Predictions of a model fitted to DFT for real and hypothetical materials (not first-principles results)

According to ML-DFT-r2SCAN, La15Sc2AlSn3GeRh4 in P4/mmm has an interband ε2 (2 eV) of 18.2.

According to ML-DFT-r2SCAN, LiRhBi in P63/mmc has an interband ε2 (2 eV) of 11.4.

At the ML-DFT-r2SCAN level, V4Mn3Co in Pmmm shows an interband ε2 (2 eV) of 21.2.

According to ML-DFT-r2SCAN, TaMoNi6 in Pmm2 has an interband ε2 (2 eV) of 36.2.

According to ML-DFT-r2SCAN, Zn3Ga3Fe8 in Pm-3n has an interband ε2 (2 eV) of 18.0.

According to ML-DFT-r2SCAN, Ti9Te2 in Pbam has an interband ε2 (2 eV) of 23.5.

According to ML-DFT-r2SCAN, TiNiSiAs in P4/nmm has an interband ε2 (2 eV) of 21.1.

At the ML-DFT-r2SCAN level, Sr2ReC2 in P-3m1 shows an interband ε2 (2 eV) of 6.8.

According to ML-DFT-r2SCAN, Ru2AgSn5 in Pbam has an interband ε2 (2 eV) of 18.5.

At the ML-DFT-r2SCAN level, Ni5Pd6Zn in Immm shows an interband ε2 (2 eV) of 18.8.

At the ML-DFT-r2SCAN level, Ba3Ca36Cu6Au10 in Cm shows an interband ε2 (2 eV) of 7.3.

At the ML-DFT-r2SCAN level, Ta3VInRh15 in P-6 shows an interband ε2 (2 eV) of 40.9.

According to ML-DFT-r2SCAN, Ba2Ga3In in Fmmm has an interband ε2 (2 eV) of 8.1.

At the ML-DFT-r2SCAN level, Fe5NiIn6 in Immm shows an interband ε2 (2 eV) of 17.5.

According to ML-DFT-r2SCAN, Hf5Rh4Cu in P4/mmm has an interband ε2 (2 eV) of 8.8.

At the ML-DFT-r2SCAN level, CoNiAlSi in F-43m shows an interband ε2 (2 eV) of 11.2.

At the ML-DFT-r2SCAN level, FeCuSiN in P4/nmm shows an interband ε2 (2 eV) of 17.0.

According to ML-DFT-r2SCAN, Sr3Ni4Ga4 in I-43m has an interband ε2 (2 eV) of 13.4.

At the ML-r²SCAN+rVV10 level, Ca4GaSn2Sb4 in Pmmm shows an interband ε2 (2 eV) of 15.0.

According to ML-DFT-r2SCAN, LaTaNb2C4 in P2/m has an interband ε2 (2 eV) of 11.1.

According to ML-DFT-r2SCAN, Sr2InAu2 in Immm has an interband ε2 (2 eV) of 10.3.

At the ML-DFT-r2SCAN level, Sc12Ni6Te in Im-3 shows an interband ε2 (2 eV) of 19.0.

At the ML-r²SCAN+rVV10 level, SrCuAgSb2 in I-4m2 shows an interband ε2 (2 eV) of 14.9.

According to ML-DFT-r2SCAN, Y2RhZn in P4/mmm has an interband ε2 (2 eV) of 9.9.